# Values estimated by a neural network for possibly hypothetical materials (not calculations)

| Formula | Method | Remark | Schottky barrier height for electrons [eV] |
|---|---|---|---|
| AgLaOS (001) [P4/nmm] with a WN (0001) [P-6m2] overlayer | ML-r2SCAN+rVV10 with HSE06 band edges | this method failed a lab check | 1.30 |
| GaN (0001)B [P6<sub>3</sub>mc] with a ZrIr<sub>3</sub> (100) [Pm-3m] overlayer, fit 3 | ML-r2SCAN+rVV10 with HSE06 band edges | this method failed a lab check | 1.08 |
| BaZn<sub>2</sub>Sb<sub>2</sub> (10-11) [P-3m1] with a MoP (0001) [P-6m2] overlayer, fit 2 | ML-r2SCAN+rVV10 with HSE06 band edges | this method failed a lab check | 0.02 |
| CaS (100) [Fm-3m] with a Ta<sub>2</sub>C (01-11) [P-3m1] overlayer | ML-r2SCAN+rVV10 with HSE06 band edges | this method failed a lab check | 0.52 |
| P6/mmm ThNi2(10-11) on P63mc CdSe(11-20) | ML-r2SCAN+rVV10 with HSE06 band edges | this method failed a lab check | -0.26 |
| SnS<sub>2</sub> (0001) [P-3m1] with a Pd<sub>3</sub>B (001) [Pnma] overlayer | ML-r2SCAN+rVV10 with HSE06 band edges | this method failed a lab check | 0.47 |
| RbSmS<sub>2</sub> (10-14) [R-3m] with a TaN (100) [Fm-3m] overlayer | ML-r2SCAN+rVV10 with HSE06 band edges | this method failed a lab check; 4f levels left out | 0.41 |
| Ca<sub>3</sub>GeO (001) [Imma] with a ScPt<sub>3</sub> (110) [Pm-3m] overlayer | ML-r2SCAN+rVV10 with HSE06 band edges | this method failed a lab check | 0.81 |
| Ca<sub>2</sub>Sn (001) [Pnma] with a HfGe<sub>2</sub> (010) [Cmcm] overlayer | ML-r2SCAN+rVV10 with HSE06 band edges | this method failed a lab check | 0.47 |
| MgTe<sub>2</sub>O<sub>5</sub> (110) [Pbcn] with a Cu (100) [Fm-3m] overlayer, fit 2 | ML-r2SCAN+rVV10 with HSE06 band edges | this method failed a lab check | 1.68 |
| Sr<sub>2</sub>TiO<sub>4</sub> (110) [I4/mmm] with a Hf<sub>3</sub>AlN (010) [Cmcm] overlayer | ML-r2SCAN+rVV10 with HSE06 band edges | this method failed a lab check | -0.05 |
| P63/mmc Ti2GaC(0001) on I4/mmm Ba2ZrS4(101), fit 2 | ML-r2SCAN+rVV10 with HSE06 band edges | this method failed a lab check | -0.84 |
| CaNb<sub>2</sub>O<sub>6</sub> (110) [Pbcn] with a WN (10-10) [P-6m2] overlayer | ML-r2SCAN+rVV10 with HSE06 band edges | this method failed a lab check | 1.42 |
| Pm-3m ZrRh3(110) on F-43m InAs(110) | ML-r2SCAN+rVV10 with HSE06 band edges | this method failed a lab check | -0.26 |
| Pb<sub>2</sub>O<sub>3</sub> (100) [P2<sub>1</sub>/c] with a ScB<sub>2</sub> (10-11) [P6/mmm] overlayer | ML-r2SCAN+rVV10 with HSE06 band edges | this method failed a lab check | 0.36 |
| ThNiSn (110) [F-43m] with a Cu<sub>2</sub>SnTe<sub>3</sub> (010) [Imm2] overlayer | ML-r2SCAN+rVV10 with HSE06 band edges | this method failed a lab check | 0.01 |